Machine-learning estimates, not calculations

| formula | space group | case | method | migration barrier [eV] |
|---|---|---|---|---|
| HfSiO4 | No. 141 | arsenic–vacancy pair moving on the oxygen sublattice, zircon-type, singly positive | ML-predicted r2SCAN | 2.67 |